A fitted model's guesses for known or invented materials (not first-principles results).

| formula | symmetry | case | functional | remark | transition level above valence band (0/-1) [eV] |
|---|---|---|---|---|---|
| HfO2 | P42/mnm | Nb substituting for Hf (Nb_Hf) | ML-PBE0 | further charges may be stable | 4.63 |
| Mo4Y2O15 | P21/c | Nb substituting for Mo (Nb_Mo) | ML-r2SCAN with HSE06 band edges | further charges may be stable | 1.60 |
| AlN | P63mc | Hf substituting for Al (Hf_Al) | ML-HSE | further charges may be stable | 5.52 |
| AcBi2O4At | P4/mmm | N on O's site | ML-HSE | further charges may be stable | 0.60 |
| Mo2ScCsO8 | P-3m1 | Mg substituting for Sc (Mg_Sc) | ML-HSE | further charges may be stable | 0.80 |
| ordered Ge0.4375Si0.5625 | Pm | Al substituting for Ge (Al_Ge) | ML-DD-RSH-CAM | further charges may be stable | 0.00 |
| BaCa2Si3O9 | P-1 | N on O's site | ML-r2SCAN with HSE06 band edges | further charges may be stable | 2.17 |
| InMg2CuS4 | I-42m | Co substituting for Mg (Co_Mg) | ML-HSE | further charges may be stable | 2.42 |
| Hf3SiO8 | I-42m | Hf vacancy | ML-r2SCAN with HSE06 band edges | further charges may be stable | 1.57 |
| InSeS | P21/c | S-on-In antisite (S_In) | ML-HSE | further charges may be stable | 0.73 |
| Bi3Ca5F | I4/mcm | Bi monovacancy (V_Bi) | ML-DD-RSH-CAM | further charges may be stable | 0.53 |
| ordered Au3Ta0.5Nb0.5Se4 | F-43m | Se monovacancy (V_Se) | ML-HSE | further charges may be stable | 1.52 |